Machine-learning estimates for known or invented materials (not first-principles results)

ML-r²SCAN+rVV10 with HSE06 band edges run on orthorhombic MgSiN2 (010)/double perovskite Ca3WO6 (001) heterostructure finished: valence-band edge of the film above that of the substrate = 1.56 eV
ML-r²SCAN run on amorphous strontium silicon yttrium oxide (Sr0.55Si0.37Y0.08O1.41) (remark: a learned potential made the glass) finished: estimated bandgap with tail states = 4.05 eV
ML-r²SCAN+rVV10 run on BeGeN2 in Pmc21, No. 26, (210) surface plane, from the bulk band edges finished: ionisation energy = 6.48 eV
ML-r²SCAN+rVV10 run on cubic BAs (111)A with an oP10-CrB4 (101) overlayer, lattice match 2 (remark: this method failed a lab check) finished: separation work = 2.79 J/m²